Approximate values from a learned model for real and hypothetical materials:

ML-r2SCAN+rVV10 predicts that melt-quenched amorphous 88.3SiO2–11.7Ta2O5 (mol%) (remark: a learned potential made the glass) has a modulus of elasticity of 67 GPa. ML-HSE06 predicts that KGa(CO3)2 in R-3 has a predicted band-gap energy of 6.0 eV. ML-r2SCAN predicts that CaF6Ge in R-3, #148 (temp. 300 K) has an isotope-pure lattice thermal conductivity (LTC) of 1.7 W/(m K). ML-r2SCAN predicts that CdF23Y7 in Pm, #6 has a mh* of 11 m₀. ML-r2SCAN+rVV10 with HSE06 band edges predicts that tetragonal InGaSb2(100) [zincblende (110)] on cubic K2Se(110) has a VBO (film − the substrate) of 2.1 eV. ML-r2SCAN predicts that TiSb/Ge(001) has an interfacial energy of 0.7 J/m2. ML-r2SCAN+rVV10 with HSE06 band edges gives cubic ErAuSn(110) on hexagonal WSe2(0001) (remark: 4f levels left out) a VBO (film − the substrate) of 1.1 eV. ML-r2SCAN+rVV10 with HSE06 band edges predicts that P4/nmm Ba2OTe(001) on Pnnm FeSe2(101) has a VBO (film − the substrate) of 0.1 eV. ML-r2SCAN, quasi-harmonic to first order gives C5Ti4Zn in I4/m, #87 a r2SCAN-calculated average linear thermal expansivity at T = 300 K of 8 ppm/°C. ML-r2SCAN gives amorphous S53Zr47 oxide (remark: a learned potential made the glass) an εs of 10. ML-r2SCAN+rVV10 gives Cs3SbO4 in P63 a formation energy of -1.7 eV per atom. ML-PBEsol gives the (20-21) face of ScTa3 in P63/mmc, #194 a vacuum work function of 3.8 eV.